A fitted model's guesses (not calculations).

Calculations on BaMg2IrZn (space group P4/mmm, No. 123) with ML-r²SCAN yield a colour CIELAB (L*) of 66.6.